Machine-learning estimates (not first-principles results):

With ML-r²SCAN, we obtain for Mn3Zr on amorphous SiO2 (remark: a learned potential made the glass; this method failed a lab check) an effective work function of 3.79 eV.
Calculations on amorphous Ge0.7Ta0.3O1.45 on Ge with ML-r2SCAN with hybrid band edges (remark: a learned potential made the glass; this method failed a lab check) yield an electron barrier of 1.83 eV.
Calculations on a S4TaTe12V3Zn6(10-1) slab (space group P1) (from the bulk band edges) with ML-HSE06 yield an ionization energy of 5.57 eV.
With ML-r2SCAN with hybrid band edges, we obtain for amorphous Mg2Pa2O7 on InGaAs2 (remark: a learned potential made the glass; this method failed a lab check) an electron barrier of 2.46 eV.
Calculations on vanadium substituting for indium in diindium tritelluride (space group I4_1md) (in the growth limit that most favours this defect) with ML-r2SCAN+rVV10 with HSE06 band edges (remark: further charges may be stable) yield a formation energy with Fermi level in mid gap of 1.04 eV.
Calculations on CaFeF4 (space group C2/c) (at 300 K) with ML-r2SCAN+U yield an isotopically pure lattice thermal conductivity of 3.14 W/(m K).
Calculations on vacancy-mediated magnesium self-diffusion in rock-salt magnesia (ion charge: 2, path: the easiest) with ML-HSE06 on a learned potential's paths yield a migration barrier of 2.05 eV.
Calculations on Mn4O13Ta2Zr2 (space group P1) with ML-r²SCAN (remark: without LO-TO splitting) yield a highest zone-center phonon of 800 cm⁻¹.
With ML-r2SCAN+rVV10, we obtain for O11Ta2Tl4 (space group P-1) a formation energy of -1.78 eV per atom.
With an ML model of a dielectric-dependent hybrid + SOC, we obtain for β-Al0.25In0.5Ga1.25O3/β-Ga2O3 on β-AlIn0.25Ga0.75O3(001) (remark: this method failed a lab check) an electron barrier from the first layer into the second of 0.22 eV.
With ML-r²SCAN, we obtain for Ni5Pt7 (space group Pm) a bulk modulus of 229 GPa.
With ML-HSE06, we obtain for SiOSe (space group P21/c) a predicted band gap of 4.32 eV.
With ML-HSE06 + SOC, we obtain for the junction between AlxGa1−xP (x = 0.75) and GaP on a (001) GaAs substrate (remark: this method failed a lab check) a hole barrier from the first layer into the second of -0.46 eV.
With ML-r2SCAN with HSE06 band edges, we obtain for the O_P defect in boron phosphide (space group P6_3mc) (remark: further charges may be stable) a transition level above valence band (+1/0) of 0.28 eV.
Calculations on a Hf5Si3/AlP(001) Schottky contact with ML-r2SCAN with HSE06 band edges (remark: this method failed a lab check) yield an electron barrier of 0.51 eV.
Calculations on amorphous Ge34Ga22Se44 with ML-r2SCAN with HSE06's shift (remark: a learned potential made the glass; this method failed a lab check) yield a predicted Tauc gap of 0.87 eV.
Calculations on the (0001) surface of Nb4MoFe (space group P-31m) with ML-r²SCAN yield a surface energy of 2.60 J/m².
Calculations on F5Na2Pu (space group C2) with ML-HSE06 yield a predicted band gap of 3.52 eV.
Calculations on cubic Rh(100) on top of tetragonal Cs2HgO2(001) with ML-r2SCAN+rVV10 (remark: this method failed a lab check) yield a work of separation of 0.43 J/m².
With ML-r2SCAN+U, we obtain for Ca7O14SrV6 (space group R-3) (remark: without LO-TO splitting) a highest zone-center phonon of 573 cm⁻¹.
Calculations on difluorochloronium tetrafluoroborate (space group P2_1/c) with ML-r²SCAN (remark: without LO-TO splitting) yield a highest zone-center phonon of 1249 cm⁻¹.
Calculations on As8Ba4Cd2Ge2Sn (space group P-1) with ML-r2SCAN+rVV10 yield an electron effective mass of 0.49 electron masses.
Calculations on Si-S-Zn glass (24 at.% S and 6 at.% Zn, balance Si) with ML-r2SCAN with HSE06's shift (remark: a learned potential made the glass; this method failed a lab check) yield a predicted Tauc gap of 1.48 eV.
Calculations on CaSe4SnSr2 (space group P2/m) with ML-r2SCAN+rVV10 yield an electron effective mass of 0.39 electron masses.